| formula | symmetry | system | functional | remark | result |
|---|---|---|---|---|---|
| CaTiSeO6(11-22) surface | #149 | from the bulk band edges | ML-r2SCAN | - | E_vac − E_VBM 7.73 eV |
| glassy 69.3SiO2-29.4Al2O3-1.3La2O3 (mol%) | - | - | ML-r2SCAN | a learned potential made the glass | per-atom formation energy -3.01 eV atom⁻¹ |